Machine-learning estimates, not calculations

crystal; symmetry; system; theory; result
hafnon, HfSiO4; -; interstitially diffusing C, q = 0; surrogate HSE06; activation energy for migration 1.74 eV
GeO2; -; substitutional Br on the O sublattice diffusing with a O vacancy in charge state +3, α-quartz; surrogate HSE06; kinetic barrier to long-range diffusion 2.77 eV
β-Si3N4; -; Pd(i) in charge state +2; ML-r2SCAN; migration barrier 0.47 eV
GaSb; F-43m; Pd migration by the interstitial mechanism, zinc-blende, charge 0; ML-r2SCAN; migration enthalpy 0.26 eV